Calculated results with some random noise added

approximate HSE06 run on wurtzite GaN, Zn on the Ga site beside C substituting for N finished: charge-conserving binding energy for C_N(-1) + Zn_Ga(-1) → C_N–Zn_Ga(-2) = -1.04 eV
approximate HSE06 run on monoclinic HfO2 (P21/c), complex of a C_O substitution and a F_i interstitial (remark: C_O–F_i(+4) can rearrange into a lower defect; C_O–F_i can rearrange into a lower defect; F_i can rearrange into a lower defect) finished: defect-pair binding energy for C_O(+5) + F_i(-1) → C_O–F_i(+4) = 2.81 eV